Learned estimates of DFT results for materials that may not exist (not calculations)

- a-ZrO₂ with a Pd₃Zr metal gate, interfacial oxygen 2 nm⁻²: ML-r²SCAN (remark: a learned potential made the glass; this method failed a lab check) effective gate work function φm,eff 4.23 eV
- (310)-oriented HfAl surface [Pm-3m, no. 221]: ML-GGA-PBEsol γ_surf 1.85 J/m2
- La₂BiO₂ (101) (I4/mmm) on a BaSrTi₂O₆ (110) (I4mm) [perovskite (100)] substrate: ML-r²SCAN+rVV10 with HSE06 band edges (remark: this method failed a lab check) n-type SBH 0.05 eV
- a-Tb₂O₃ in contact with Si₃Ge: ML-r²SCAN with hybrid band edges (remark: a learned potential made the glass; this method failed a lab check; 4f levels left out) conduction band offset (insulator relative to the semiconductor) 1.70 eV
- Ni₃Sn₄/Si (110), with Ga segregation: ML-r²SCAN with HSE06 band edges (remark: this method failed a lab check) n-type SBH 0.62 eV
- TeO₂ (tellurium dioxide) [Fdd2, no. 43], Naᵢ, in the growth limit that most favours this defect: ML-r²SCAN with HSE06 band edges (remark: further charges may be stable) defect formation energy at mid-gap 1.37 eV
- Mg (0001) on top of LiCl (110): ML-r²SCAN+rVV10 (remark: this method failed a lab check) interfacial cleavage energy 0.28 J/m2
- a-La₀.₄₈Al₀.₂Si₀.₁₈Hf₀.₁₄O₁.₆₆: ML-r²SCAN+rVV10 (remark: a learned potential made the glass) mass density ρm 5.61 g/cc
- In₀.₈₇₅Al₀.₁₂₅As₀.₀₆₂₅P₀.₉₃₇₅/In₀.₁₂₅Ga₀.₈₇₅P heterojunction grown on InP(110): ML-HSE06 + SOC (remark: this method failed a lab check) conduction-band offset (second layer minus the first layer) -0.14 eV
- LiGaSiO4 [I222], (100) surface: ML-r²SCAN γ_surf 1.27 J/m2
- MnC₄N₆ (manganese dicyanamide) [P4₂/mnm, no. 136], (211) facet: ML-r²SCAN E_vac − E_VBM 5.96 eV
- Ca₂SrSi₆O₁₂N₂ [P-3, no. 147], T = 300 K: ML-r²SCAN lattice thermal conductivity κ_pure of isotopically pure material 2.41 W m-1 K-1